Estimates for ideal, clean interfaces

Crystal & Theory & Work of separation [J/m²] \\
\hline
tetragonal Nb4O5 (100)/cubic calcium (100) & ML-estimated r²SCAN+rVV10 & 2.7 \\